# A fitted model's guesses for materials that may not exist

[ML-r2SCAN] Y3Mg3PdAg2 (P-62m), Pd and Mg on each other's sites, charge: 0: total energy change on exchanging the positions of two nearby atoms = 0.9 eV
[ML-r2SCAN] Co8Ge2B3 (Pmmn), Ge–Co antisite pair, charge: 0: total energy change on exchanging the positions of two nearby atoms = 2.1 eV